Rough figures, taken from calculations and perturbed at random.

Estimated metastable Ec − ε(1-/2-) for Ge on Zr's site next to Hf on Zr's site in monoclinic ZrO2 (P21/c) (approximate HSE06): 0.8 eV.
Property: metastable Ec − ε(3-/4-); system: a H–Ti defect pair (H_i–Ti_Hf) in orthorhombic hafnium(IV) oxide (No. 29); approximate HSE06 value: about -0.39 eV.
In the approximate HSE06 description of a N–Ba defect pair (N_O–Ba_Hf) in monoclinic hafnium(IV) oxide, the metastable Ec − ε(1-/2-) is 2.10 eV.
Here the metastable Ec − ε(1+/0) for a H–Re defect pair (H_i–Re_Mo) in 2H-moly disulfide is given by approximate HSE06 as about 1.52 eV.
In the approximate HSE06 description of an Y–N defect pair (Y_Al–N_O) in α-aluminum(III) oxide, the metastable Ec − ε(2+/1+) is about 7.0 eV.
The short answer is that the approximate HSE06 metastable Ec − ε(0/1-) for a vacancy of Zn next to interstitial H in InGaZnO4 (P2/m, an ordered alloy) is about 2.37 eV.
Here the metastable Ec − ε(1+/0) for a H–Hf defect pair (H_i–Hf_Al) in theta-aluminum(III) oxide is given by approximate HSE06 as 4.42 eV.
